Estimates, from a fitted model

# ML-estimated elastic stiffness c_33 [GPa]; ML-estimated Debye temperature [K]; ML-estimated volume per atom [Å³]; ML-estimated highest optical phonon frequency [cm⁻¹]; ML-estimated melting point [K]
Co0.4Mn0.6Si2 is 349 685 12.61 470 1441
GdNi2Te2C is 112 226 18.87 630 1329
EuBrF is 57 221 21.6 270 1270
AgLaF4 (P-6) is 123 284 14.98 410 1173
Rb2ZnO6 is 52 226 17.38 1000 794
ErCB2Ru2 is 352 391 11.90 1000 2135
BaBrCl (P4/nmm) is 50 198 31.3 180 1117
HN6 is 19.3 245 11.73 3600 273
KNiBr3 is 41.7 159 27.5 250 907